Machine-learning estimates for possibly hypothetical materials (not simulated directly):

When ZrSe2 (0001) [P-3m1] with an AlGaAs2 (100) [P-4m2] [zincblende (110)] overlayer is calculated with ML-r2SCAN+rVV10 with HSE06 band edges, the valence-band edge of AlGaAs2 above that of ZrSe2 is 0.3 eV. We ran ML-r2SCAN+rVV10 with HSE06 band edges on 1L-InSe on a Hf (0001) electrode (remark: this method failed a lab check) and found that its electron barrier height is 1.0 eV. We ran ML-r2SCAN meta-GGA on the neutral Vac_O defect in Ag3NO3S [Amm2] (under oxygen-rich conditions) and found that its energy of formation is 1.8 eV. When AgC2NH2Cl in bilayer form is calculated with ML-r2SCAN+rVV10 (remark: this method failed a lab check), the separation energy per unit area is 0.35 J m-2. We ran ML-r2SCAN with HSE06 band edges on the Tm_Y defect in CaS4Y2 [Pnma] (in the growth regime where the defect forms most readily) (remark: further charges may be stable) and found that its E_form (EF at midgap) is 0.0 eV. We ran ML-r2SCAN meta-GGA on Hf dissolved in Ag at 750 K and found that its grain boundary segregation free energy is -0.1 eV. When the Cs_Se defect in Cs2PdSe8 [I4_1/acd] is calculated with ML-r2SCAN with HSE06 band edges (remark: further charges may be stable), the charge-state transition level (0/1-) referenced to the VBM is 0.9 eV. When BaS (100) [Fm-3m] with a RbAlF4 (001) [P4/mbm] overlayer is calculated with ML-r2SCAN+rVV10 with HSE06 band edges, the valence-band edge of RbAlF4 above that of BaS is -3.3 eV. We ran ML-HSE06 + spin-orbit coupling on the In0.375Al0.375Ga0.25P/InAlAs (In content 56.25%) heterojunction (substrate: InP(110)) (remark: this method failed a lab check) and found that its conduction-band edge of In0.5625Al0.4375As above that of In0.375Al0.375Ga0.25P is 0.0 eV. When the Si_i defect in P2SiZn [I-42d] is calculated with ML-r2SCAN with HSE06 band edges (remark: further charges may be stable), the charge-state transition level (0/1-) referenced to the VBM is 1.8 eV. When Zn on Mg's site in MgBeCd2S4 [I-42m] (in the growth that favours it most) is calculated with ML-r2SCAN+rVV10 with HSE06 band edges (remark: further charges may be stable), the E_form (EF at midgap) is 0.0 eV. When CaSnYZn [F-43m] is calculated with ML-HSE06 hybrid DFT, the estimated VBM–CBM gap is 0.0 eV. We ran ML-HSE06 + spin-orbit coupling on the SiGe (Ge content 37.5%)/In0.3125Al0.1875Ga0.5As0.5Sb0.5 heterojunction (substrate: Zn0.125Cd0.875Se(001)) (remark: this method failed a lab check) and found that its valence-band edge of Si0.625Ge0.375 above that of In0.3125Al0.1875Ga0.5As0.5Sb0.5 is 0.1 eV. When the In0.125Al0.125Ga0.75Sb/In0.625Al0.375As0.8125Sb0.1875 heterojunction (substrate: AlAs0.125Sb0.875(001)) is calculated with ML-HSE06 + spin-orbit coupling (remark: this method failed a lab check), the valence-band edge of In0.125Al0.125Ga0.75Sb above that of In0.625Al0.375As0.8125Sb0.1875 is 0.5 eV. When Ba6Lu2W3O18 [R-3m] (at 300 K) is calculated with ML-r2SCAN meta-GGA, the isotope-pure lattice thermal conductivity (LTC) is 2.3 W/m-K. When Cu2Zn(SeO4)(OH)3·2H2O [P2_1/c] is calculated with ML-r2SCAN meta-GGA, the electron effective mass is 18 mₑ. When the Vac_Ti defect in Ba2N4TiZn2 [P4_2/mcm] is calculated with ML-HSE06 hybrid DFT (remark: further charges may be stable), the charge-state transition level (1+/0) referenced to the VBM is 1.4 eV. When Al4CdSb4Se [P1] (temperature: 300) is calculated with ML-r2SCAN meta-GGA, the isotope-pure κph at T = 300 K, averaged over directions (BTE, r2SCAN) is 9 W/m-K. We ran ML-HSE06 hybrid DFT on H2KNaO2 [P2_1/m] and found that its estimated VBM–CBM gap is 5.5 eV. When CoMo12Ru3Sb8 [I4_1/acd] is calculated with ML-r2SCAN meta-GGA, the bare plasma frequency ωpl is 1.9 eV. We ran ML-HSE06 hybrid DFT on O12S3Sb2 [R-3] and found that its ε∞ is 3.0. We ran ML-r2SCAN meta-GGA on Cu2La2Sn [Fdd2] and found that its bare plasma frequency ωpl is 1.5 eV. We ran ML-r2SCAN meta-GGA on amorphous Ge32Si12Te33Se23 (remark: a learned potential made the glass) and found that its dielectric constant κ (static) is 17. When the BiAl0.75Sc0.25O3/NaNbO3 heterojunction (substrate: SrTiO3(001)) is calculated with an ML model of a dielectric-dependent hybrid + spin-orbit coupling (remark: this method failed a lab check), the conduction-band edge of NaNbO3 above that of BiAl0.75Sc0.25O3 is -0.3 eV. We ran ML-r2SCAN meta-GGA on AsNbO6Sr [P312] and found that its ε∞ is 3.8. When O9Ra3Ti2Zr [P-3m1] is calculated with ML-r2SCAN meta-GGA (remark: without LO-TO splitting), the highest Γ-point phonon frequency is 736 cm^-1. When Cmc21 MoP2(010) on Fd-3m ZnGa2O4(110) is calculated with ML-r2SCAN+rVV10 with HSE06 band edges (remark: this method failed a lab check), the electron barrier height is 0.8 eV. We ran ML-r2SCAN meta-GGA on the GaGe3Ir3Pt (010) surface [Pm] and found that its E_surf is 1.7 J m-2. When the SeTe4Zn5 (100) surface [Imm2] is calculated with ML-r2SCAN+rVV10, the ionization potential is 5.5 eV. When a dilute In solute in Pd [Fm-3m] is calculated with ML-r2SCAN meta-GGA, the solution energy relative to the elemental solute is -2.0 eV. When ErY2CuO6 [Cm] is calculated with ML-HSE06 hybrid DFT (remark: 4f levels left out), the estimated VBM–CBM gap is 2.2 eV. We ran ML-DD-RSH-CAM on the Vac_Cu defect in CuGeLa3Se7 [P6_3] (remark: further charges may be stable) and found that its charge-state transition level (1+/0) referenced to the VBM is 0.2 eV.